Crystal & Method & Remark & n-SBH [eV] \\
\hline
zinc telluride (001)/IrSn$_2$ interface & ML-r2SCAN with HSE06 band edges & this method failed a lab check & 1.29 \\
Sc on 4H-SiC(000-1) & ML-r2SCAN with HSE06 band edges & this method failed a lab check & 1.08 \\
Hf3Si2 on AlGaN2(0001) & ML-r2SCAN with HSE06 band edges & this method failed a lab check & 0.76 \\
AlGaN$_2$ (000$\bar{1}$)/scandium monosilicide interface & ML-r2SCAN with HSE06 band edges & this method failed a lab check & 1.74 \\